V2MnCo3Ga2 (space group Pn-3m), (111) surface; ML-r2SCAN+rVV10; work function: 4.25 eV
amorphous SiO2/HfO2 with a mixed-oxide dipole layer (50% La, 50% Pa); ML-r2SCAN (remark: a learned potential made the glass; this method failed a lab check; the HfO2 is largely crystalline); threshold shift: -0.347 V
AsIr2Th (space group Cmcm, #63); ML-r2SCAN; predicted band gap: 0.00 eV
AgBaGdSe3 (space group Cmcm, #63); ML-r2SCAN and r2SCAN+rVV10; static dielectric constant: 15.4
P63mc ZnO(10-10) on C2/c Nb2O5(001); ML-r2SCAN+rVV10 with HSE06 band edges; valence offset (film less substrate): 1.07 eV
3C-SiC(100)–vanadium diantimonide interface; ML-r2SCAN; interface energy: 1.93 J/m²
InPd2Ta (110) surface (space group Fm-3m, #225); ML-r2SCAN; work function: 4.56 eV
gallium nitride (10-10)–MgRh interface; ML-r2SCAN with HSE06 band edges (remark: this method failed a lab check); electron barrier: 1.44 eV
1T-TaS2/1L bismuth telluride; ML-r2SCAN+rVV10; unrelaxed work of separation: 0.28 J/m²
Al2La5Ru3 (space group I2_13, #199); ML-r2SCAN; resistivity at 300 K: 223 μΩ cm
amorphous Ge49Hf30Sc21 oxide; ML-r2SCAN+rVV10 (remark: a learned potential made the glass); Young's modulus: 100 GPa
Pmc21 InGaN2(010) [wurtzite (10-10)] on P63mc ZnO(10-10); ML-r2SCAN+rVV10 (remark: this method failed a lab check); work of separation: 1.99 J/m²